Estimated by a model fitted to DFT

Q: What does ML-predicted r2SCAN+rVV10 give for orthorhombic ScGe(111) with a tetragonal Pt3Ge(112) overlayer?
A: The work of separation is 3.12 J/m².

Q: What does ML-predicted r2SCAN+rVV10 give for hexagonal Cd(10-11) with a monoclinic Ni3Sn4(20-1) overlayer?
A: The work of separation is 1.75 J/m².

Q: What does ML-predicted r2SCAN+rVV10 give for Imm2 Cu2GeTe3(010) on I-42m Cu2ZnGeS4(110) (remark: this method failed a lab check: work of separation)?
A: The work of separation is 0.69 J/m².

Q: What does ML-predicted r2SCAN+rVV10 give for Pm-3m Na3OCl(100) on Fd-3m Ge(100)?
A: The work of separation is 1.39 J/m².

Task: estimate the ML-predicted r2SCAN+rVV10 result for C2/m In2Ge2O7(010) on Fm-3m TmN(100).
Answer: work of separation 1.65 J/m²

Q: What does ML-predicted r2SCAN+rVV10 give for tetragonal CdSiAs2(110) with an orthorhombic BaPdS2(110) overlayer?
A: The work of separation is 0.56 J/m².

Task: estimate the ML-predicted r2SCAN+rVV10 result for Im-3m Nb(110) on P63mc BeO(11-20) (remark: this method failed a lab check: work of separation).
Answer: work of separation 1.28 J/m²

Task: estimate the ML-predicted r2SCAN+rVV10 result for rhombohedral InF3(01-12) with a rhombohedral CdCN2(01-12) overlayer.
Answer: work of separation 0.78 J/m²

Q: What does ML-predicted r2SCAN+rVV10 give for orthorhombic perovskite NdGaO3(110) with a hexagonal Mg(10-10) overlayer (remark: this method failed a lab check: work of separation)?
A: The work of separation is 1.52 J/m².

Q: What does ML-predicted r2SCAN+rVV10 give for orthorhombic SnS(100) with a hexagonal FeSn(0001) overlayer (remark: this method failed a lab check: work of separation)?
A: The work of separation is 0.87 J/m².

Task: estimate the ML-predicted r2SCAN+rVV10 result for cubic TlBr(110) with an orthorhombic Ba2ZnAs2(010) overlayer.
Answer: work of separation 0.66 J/m²

Task: estimate the ML-predicted r2SCAN+rVV10 result for tetragonal K2PtCl4(201) with a β-Co(100) overlayer (remark: this method failed a lab check: work of separation).
Answer: work of separation 0.65 J/m²

Q: What does ML-predicted r2SCAN+rVV10 give for rhombohedral BaGeF6(11-20) with a hexagonal NbB2(11-20) overlayer (remark: this method failed a lab check: work of separation)?
A: The work of separation is 0.51 J/m².

Q: What does ML-predicted r2SCAN+rVV10 give for orthorhombic VB(010) with a hexagonal NiSb(10-11) overlayer?
A: The work of separation is 3.96 J/m².

Q: What does ML-predicted r2SCAN+rVV10 give for Pm-3m FeNi3(110) on Pm-3m Ti3AlC(110)?
A: The work of separation is 4.62 J/m².

Task: estimate the ML-predicted r2SCAN+rVV10 result for tetragonal Hf2Si(101) with a CsCl-type VTc(100) overlayer.
Answer: work of separation 4.47 J/m²

Q: What does ML-predicted r2SCAN+rVV10 give for I-42d ZnSnAs2(110) on Fm-3m K2SnCl6(100)?
A: The work of separation is 0.22 J/m².

Task: estimate the ML-predicted r2SCAN+rVV10 result for hexagonal MnBi(10-10) with a L12 ThRh3(100) overlayer.
Answer: work of separation 3.46 J/m²

Task: estimate the ML-predicted r2SCAN+rVV10 result for tetragonal PrOBr(001) with a tetragonal FePt(001) overlayer (remark: this method failed a lab check: work of separation).
Answer: work of separation 0.71 J/m²

Task: estimate the ML-predicted r2SCAN+rVV10 result for tetragonal Ta5Ge3(110) with a B2 PrCd(100) overlayer.
Answer: work of separation 2.95 J/m²

Q: What does ML-predicted r2SCAN+rVV10 give for tetragonal AgYTe2(101) with a trigonal Li2CeP2(0001) overlayer?
A: The work of separation is 0.5 J/m².

Q: What does ML-predicted r2SCAN+rVV10 give for trigonal Si3N4(10-10) with a cubic BaMoO3(110) overlayer (remark: this method failed a lab check: work of separation)?
A: The work of separation is 2.41 J/m².

Task: estimate the ML-predicted r2SCAN+rVV10 result for hexagonal AlN(11-20) with a hexagonal TaB2(0001) overlayer (remark: this method failed a lab check: work of separation).
Answer: work of separation 2.66 J/m²

Task: estimate the ML-predicted r2SCAN+rVV10 result for I4/mmm Pa(101) on P63/mmc RhTe(10-11).
Answer: work of separation 4.38 J/m²

Q: What does ML-predicted r2SCAN+rVV10 give for Pmmn Cu3Ge(001) on Cc Cu2SiSe3(010) (remark: this method failed a lab check: work of separation)?
A: The work of separation is 1.07 J/m².

Task: estimate the ML-predicted r2SCAN+rVV10 result for rhombohedral CaCN2(01-12) with a tetragonal BaWO4(001) overlayer.
Answer: work of separation 0.68 J/m²

Q: What does ML-predicted r2SCAN+rVV10 give for cubic Ti2C(111) with a B2 YbIn(111) overlayer?
A: The work of separation is 3.07 J/m².

Task: estimate the ML-predicted r2SCAN+rVV10 result for rhombohedral NaHoS2(10-14) with a cubic ScPt(111) overlayer (remark: this method failed a lab check: work of separation).
Answer: work of separation 1.32 J/m²

Task: estimate the ML-predicted r2SCAN+rVV10 result for C2/m Pt3Si(10-1) on Fm-3m ScAs(100).
Answer: work of separation 1.9 J/m²

Task: estimate the ML-predicted r2SCAN+rVV10 result for tetragonal MnAl(001) with an orthorhombic ScSi(010) overlayer.
Answer: work of separation 2.78 J/m²

Q: What does ML-predicted r2SCAN+rVV10 give for tetragonal NbAs(103) with an orthorhombic NiGe(001) overlayer?
A: The work of separation is 2.2 J/m².

Task: estimate the ML-predicted r2SCAN+rVV10 result for P63/mmc NiSb(10-11) on Fm-3m ScAs(100).
Answer: work of separation 1.68 J/m²